Surrogate-model predictions for known or invented materials (not calculations)

At the ML-r2SCAN+rVV10 shifted to the HSE06 gap level, C25H20N4O8S4Si (I-4, no. 82) shows a refractive index nc at 589 nm of 1.87.
At the ML-r2SCAN+rVV10 level, C7H6ClNO2 (P2_1/c, no. 14) shows a lattice vibrational free energy at 200 K of 189.7 meV/atom.
At the ML-r2SCAN with HSE06 band edges level, N on O's site in BaSb2O6 (P-31m) (remark: further charges may be stable) shows a trap depth Ec − Et (0/−1) of 1.82 eV.
At the ML-r2SCAN level, La3Au2Al7 (R-3m, no. 166) shows a mean acoustic wave velocity of 3.15 km s⁻¹.
According to ML-r2SCAN with HSE06 band edges, Ca2In on AlN(10-10) (remark: this method failed a lab check) has a hole barrier height of 3.02 eV.
According to ML-r2SCAN+rVV10, Ga2Ge3Te6 (Pca2_1, no. 29) has an energy of zero-point lattice vibrations of 21.4 meV/atom.
According to ML-r2SCAN, Hf3Co4Bi4 (I-42m) has a bandgap (r2SCAN, SOC not included) of 0.84 eV.
According to ML-r2SCAN+rVV10, Tl2ScYS4 (P2/m, no. 10) has a ΔEf with SOC of -1.63 eV/atom.
According to ML-r2SCAN+rVV10, Pd3AsTe4 (Pmn2_1, no. 31) has a resistivity scaling figure of merit ρλ for the best axis of 18.5 ×10⁻¹⁶ Ω m².
At the ML-r2SCAN level, LaSc2Ge3Rh3 (P4_2/mmc, no. 131) shows an imaginary dielectric function ε2 (interband only) at 1.25 eV of 21.4.
According to ML-r2SCAN with spin–orbit coupling, Ba2PtO4 (Cmmm, no. 65) has a valence-band linear Rashba/Dresselhaus spin-splitting coefficient of 0.0000 eV Å.
At the ML-r2SCAN+rVV10 level, tetragonal MoSi2(101) on tetragonal InGaP2(100) [zincblende (110)] shows an interface dipole of 0.65 eV.
According to ML-PBEsol+U, NiV(SeO4)2 (P2_1/m, no. 11) has a highest infrared-active longitudinal optical mode frequency of 939 cm⁻¹.
According to ML-r2SCAN+U, Ta7Si2O12 (C2/c, no. 15) has a hole density-of-states effective mass of 4.0 m_0.
At the ML-r2SCAN level, Ra8CaIn2 (Imm2, no. 44) shows an rms electron group velocity at EF of 2.19 ×10⁵ m/s.
According to ML-r2SCAN+rVV10, La4P2Te3 (Pnma, no. 62) (for T = 300 K) has a cutoff frequency for 50% of the phonon heat transport of 39.6 cm⁻¹.
According to ML-r2SCAN, the (010) face of NiAu2F8 (P2_1/c, no. 14) (from the bulk band edges) has a conduction band minimum below the vacuum level of 7.39 eV.
At the ML-r2SCAN level, Ga7SiBiRh7Au10 (I4/mmm) shows an rms electron group velocity at EF of 6.11 ×10⁵ m/s.
According to ML-r2SCAN, Zn3GaSnPd15 (P-1, no. 2) has an atomization energy per atom of 3.96 eV/atom.
According to ML-r2SCAN+rVV10, Cu2VTe6 (C2/m, no. 12) has an imaginary dielectric function ε2 (interband only) at 0.75 eV of 31.5.
At the ML-r2SCAN+rVV10 level, Cu(NO3)Cl (I2_13, no. 199) shows a Debye temperature (ΘD) of 242 K.
At the ML-r2SCAN level, La2AgZn6 (P-3m1) shows a density of states at the Fermi level of 0.65 per eV per atom.
At the ML-r2SCAN level, CrRh (P4/nmm) shows a mean interband ε″ (800–2500 nm) of 61.3.
At the ML-r2SCAN level, Ti9Al5V2Sn (Pmmn, no. 59) shows a Fermi-level spin polarization magnitude of 0.2 %.
At the ML-r2SCAN level, SrNi4Au8 (I4/mmm) shows a −Re(ε)/Im(ε) at a wavelength of 633 nm of 0.29.
According to ML-r2SCAN, Y2Cu4Ge3Al (P-4m2) has an imaginary dielectric function ε2 (interband only) at 1.25 eV of 16.4.
At the ML-r2SCAN level, Ga2Mo6N9 (P-62m, no. 189) shows a charge-current spin polarization Pj of -8 %.
According to ML-r2SCAN, Ag2MoO4 (Fd-3m) has a Frohlich coupling strength for holes of 3.7.
At the ML-r2SCAN+rVV10 shifted to the HSE06 gap level, (CH4)(C3O4) (P21/c) shows a double refraction at long wavelengths of 0.33.
At the ML-r2SCAN level, ordered Hf0.5Zr0.5P (P6_3mc, no. 186) shows a universal elastic anisotropy index of 0.63.
According to ML-r2SCAN, AlSc11Ge (C2/m, no. 12) has a ρ0λ product of 37.3 ×10⁻¹⁶ Ω m².
At the ML-HSE06 level, the (100) surface of YLiO3 (Pbcm) (from the bulk band edges) shows a conduction band minimum below the vacuum level of 0.94 eV.